Estimated by a model fitted to DFT

Crystal & Space group & System & Functional & Migration barrier [eV] \\
\hline
YOF & R-3m, rhombohedral & Br diffusing interstitially, rhombohedral, q=-1 & estimated r²SCAN & 1.49 \\
SiC & P63mc, hexagonal & Ni diffusing interstitially, 4H, q=+1 & ML-estimated r²SCAN & 1.57 \\
Y2O3 & Ia-3, cubic & Co diffusing interstitially, bixbyite, q=-1 & estimated r²SCAN & 1.15 \\
Si3N4 & P63/m, hexagonal & Sb diffusing interstitially, β-phase, q=+1 & ML-predicted r²SCAN & 0.08 \\